# Predictions of a model fitted to DFT for possibly hypothetical materials

According to ML-r²SCAN+rVV10 with HSE06 band edges, Se vacancy in Be4Zn16Se3S17 [Pc] (in the growth that favours it most) (remark: further charges may be stable) has a formation energy with Fermi level in mid gap of 2.12 eV.
According to ML-r2SCAN, Y3TaGa3Ge2 [P-62m, #189] has a shear modulus of 58 GPa.
At the ML-r2SCAN level, BeSiN2 [Pna2_1, #33] shows an electronic permittivity of 4.24.
According to ML-r²SCAN+rVV10, (SnO2)0.667(SiO2)0.308(Ga2O3)0.026 glass (remark: a learned potential made the glass) has a formation energy of -2.06 eV/atom.
According to ML-RPBE, a (001)-oriented surface of VMoAlS [Amm2, #38] has an adsorption energy of CO by RPBE of -1.12 eV.
At the ML-r2SCAN level, crystalline WZrC2/a-HfO2, with 7 O/nm² at the interface (remark: a learned potential made the glass; this method failed a lab check) shows an effective work function of 4.02 eV.
At the ML-r²SCAN+rVV10 level, the ZrO2(110) [Pca2_1]/CaGeN2(110) [I-42d] interface, coincidence cell 2 (remark: this method failed a lab check) shows a work of separation of 2.16 J/m².
According to ML-r²SCAN with HSE06 band edges, the 6H-SiC(0001)–Co interface (remark: this method failed a lab check) has an electron barrier of 1.36 eV.
According to ML-r2SCAN, a (20-1)-oriented surface of BiCdS2Br [C2/m, #12] has an ionization energy of 6.40 eV.
At the ML-r²SCAN+U level, ScLaO3 [Pnma, #62] shows a hole mass of 2.37 m_e.
At the ML-r2SCAN level, melt-quenched amorphous NiSiP (atomic ratio Ni:Si:P = 32:52:16) (remark: a learned potential made the glass) shows a formation energy of -0.07 eV/atom.
At the ML-RPBE level, a (100)-oriented surface of Cu9Al3Ge [P-43m, #215] shows an adsorption energy of H by RPBE of -0.22 eV.
At the ML-r2SCAN level, RbPd2F5 [Imma, #74] shows a shear modulus of 13.4 GPa.
At the ML-r²SCAN+rVV10 level, the strontium–indium anti-site defect pair in Sr4In2Te2S5 [P4/mbm, #127] (charge: 0) shows an energy to exchange two nearby atoms of 2.90 eV.
According to ML-r2SCAN, crystalline WZr/a-ZrO2 (remark: a learned potential made the glass; this method failed a lab check) has an effective work function of 3.65 eV.
At the ML-r²SCAN+rVV10 level, melt-quenched amorphous Si31Pb3.4O65.5 (remark: a learned potential made the glass) shows a density of 2.80 g/cm³.
According to ML-r²SCAN+rVV10, Cu2GeSeS2 [Cc] has an energy of formation of -0.36 eV/atom.
According to ML-r²SCAN+rVV10, amorphous C77P23 at 3.020 g/cm³ (remark: a learned potential made the glass) has a Young's modulus of 459 GPa.
At the ML-r²SCAN+rVV10 level, Ir(001) on a Ga2O3(0001) (corundum type) substrate (remark: this method failed a lab check) shows a work of separation of 1.63 J/m².
According to ML-r²SCAN with HSE06 band edges, a bromine substitutional on oxygen (Br_O) in Sr2CaO3 [P-3m1, #164] (in the growth that favours it most) (remark: further charges may be stable) has a formation energy with Fermi level in mid gap of 0.39 eV.
At the ML-r2SCAN level, Ti6Cu3NiRh2 [Cmme, #67] shows a shear modulus of 53 GPa.
At the ML-r2SCAN level, PbZr4Tl3 [P63/mmc] shows a shear modulus of 44.8 GPa.
According to ML-r2SCAN, amorphous Hf56Zr29Al10Ba5 oxynitride with 28% N (remark: a learned potential made the glass) has a static dielectric constant of 21.8.
According to ML-r2SCAN, the 3C-SiC(110)–PtGa2 interface has an interface energy of 1.95 J/m².